Estimates, from a fitted model

Columns: ML-estimated optical dielectric constant; ML-estimated low-frequency dielectric constant; ML-estimated volume per atom [Å³]; ML-estimated thermal conductivity [W/mK]
HfAg3F7, 2.47 10.0 14.30 0.73
Cs2YReCl9, 3.02 6.0 30.2 0.55
Cr2PtS4, 12.2 16.7 16.81 3.45
TbNiO3, 9.9 22.0 10.65 3.34
La7Ti4Al3O23, 4.72 28.8 11.97 2.69
Al2ZnB2S7, 5.1 8.1 18.71 2.76
bromine monofluoride, 3.67 4.59 21.9 1.32
MnBi1.8Sb0.2Te4, 24.5 68 31.4 1.21